At the ML-HSE level, a F-for-O substitution in bismuth vanadate (BiVO4) in I4_1/amd, No. 141 (remark: further charges may be stable) shows a trap level Et − Ev (+/0) of 2.53 eV. At the ML-HSE level, interstitial Li in β-bismuth oxide (remark: further charges may be stable) shows a trap level Et − Ev (+/0) of 2.69 eV. At the ML-HSE level, a Sb-for-Ge substitution in barium tetragermanate (BaGe4O9) in P321, No. 150 (remark: further charges may be stable) shows a trap level Et − Ev (+/0) of 4.29 eV. At the ML-HSE level, an Al-for-Zn substitution in Zn3Si2GeO9 in P1, No. 1 (remark: further charges may be stable) shows a trap level Et − Ev (+/0) of 4.83 eV. At the ML-r²SCAN with HSE06 band edges level, a Hg-for-O substitution in zirconium germanate (ZrGeO4) in Cmmm, No. 65 (remark: further charges may be stable) shows a trap level Et − Ev (+/0) of 2.89 eV. At the ML-HSE level, a Co-for-Ag substitution in NaAgAl2S4 in Pc, No. 7 (remark: further charges may be stable) shows a trap level Et − Ev (+/0) of 1.85 eV. According to ML-HSE, a vacant Se site in Y2OSe2 in P2_1/c, No. 14 (remark: further charges may be stable) has a trap level Et − Ev (+/0) of 2.45 eV. According to ML-HSE, a Cl-for-O substitution in scandium oxide (Sc2O3) in Ia-3, No. 206 (remark: further charges may be stable) has a trap level Et − Ev (+/0) of 5.03 eV.